Please note that all values here are machine-learned estimates of the indicated method's results, not actual calculations or measurements. Some random noise has been added.

Next is a substitutional C atom at the buried interface of Ca-covered Si(001) (remark: an idealized interface), where surrogate r2SCAN puts the minimum segregation energy (interface minus semiconductor interior, at the most favourable site) at -0.6 eV.
Based on surrogate r2SCAN, the bulk-to-interface segregation energy for one Mn atom in an interstitial position at the interface of Si(111) with an overlayer of Sb (remark: an idealized interface) is estimated at -0.51 eV.
If surrogate r2SCAN is used for an interstitial Pd atom at the plane of contact between La and Si(110) (remark: an idealized interface), the resulting segregation energy (best interface site versus semiconductor bulk, negative values favour pile-up) is about -2.5 eV.
Here the segregation energy for one Li atom in an interstitial position at the interface that Si(001) forms with Y2C (remark: an idealized interface) is given by surrogate r2SCAN as -0.27 eV.
